Task: estimate the ML model of a learned potential result for Te87Ge13 glass.
Answer: mass density (ρ) 5.55 g cm⁻³